Sm2YMg4ScS10 in P21; ML-r2SCAN+rVV10; E$_{form}$: -2.06 eV per atom
Rb$_8$Sb$_2$Se in #71; ML-r2SCAN+rVV10; E$_{form}$: -0.72 eV per atom